Rough figures, taken from calculations and perturbed at random

C on N's site next to O on N's site in beta-Si3N4 in P63/m was studied in approximate HSE06, where its charge-state transition level (2+/+) referenced to the VBM equals 0.88 eV. A complex of N incorporated on the O sublattice and N incorporated on the O sublattice in α-quartz SiO2 was studied in approximate HSE06 (remark: the host may rearrange around N_O–N_O(0); N_O–N_O(0) may not be converged), where its charge-state transition level (+/0) referenced to the VBM equals 2.59 eV. P on Si's site next to interstitial N in 4H-SiC in P63mc was studied in approximate HSE06, where its charge-state transition level (+/0) referenced to the VBM equals 0.93 eV. Interstitial Zr (Zr_{i}) diffusion in O1 Sn1 in #129 (tetragonal, +2 charge state) was studied in approximate r²SCAN (remark: In r2SCAN a form with the displaced host atom further from the guest, or the host further rearranged, lies up to 0.6 eV below the lowest compact form; The lowest form's or the saddle's largest moves, in the smaller cell and then in HSE06, add up to over 0.8 Å, so HSE06's value is less sure), where its ΔEm for migration in the (0 0 1) plane equals 2 eV. A complex of N incorporated on the O sublattice and Ge incorporated on the Al sublattice in alpha-Al2O3 was studied in approximate HSE06 (remark: Ge_Al–N_O(+4) may not be converged), where its charge-state transition level (4+/2+) referenced to the VBM equals 0.81 eV. Within approximate HSE06, a complex of Ti incorporated on the Hf sublattice and N incorporated on the O sublattice in Hf1 O2 in #29 (remark: the host may rearrange around N_O–Ti_Hf(+5); the host may rearrange around N_O(+7); N_O(+7) may not be converged; the host may rearrange around Ti_Hf(+2)) is found to have a binding energy Eb (Fermi level at the host's own trapped hole's level, energy cost of separating the pair) of 0.86 eV. A complex of interstitial H and Sc incorporated on the Hf sublattice in ordered Hf0.5Zr0.5O2 in #7 (ordered mixed crystal) was studied in approximate HSE06, where its charge-state transition level (0/2−) under the CBM equals 0.64 eV. Ti migration by the vacancy mechanism in W in Im-3m (bcc, on W's site, paired with a vacancy of W) was studied in approximate r²SCAN, where its energy barrier for three-dimensional migration equals 1.84 eV. Within approximate HSE06, Mg migration by the interstitial mechanism in CdTe in F-43m (zinc-blende, charge +2) is found to have an energy barrier for three-dimensional migration of 0.6 eV. Within approximate HSE06, a complex of F incorporated on the O sublattice and Be incorporated on the Ga sublattice in beta-Ga2O3 is found to have a charge-state transition level (+/0) under the CBM of 4.11 eV. A complex of substitutional C and substitutional As in diamond cubic Si in #227 was studied in approximate HSE06, where its charge-state transition level (0/−) referenced to the VBM equals 1.1 eV. A complex of interstitial H and a N vacancy defect in h-BN was studied in approximate HSE06, where its charge-state transition level (2+/0) referenced to the VBM equals 1.89 eV.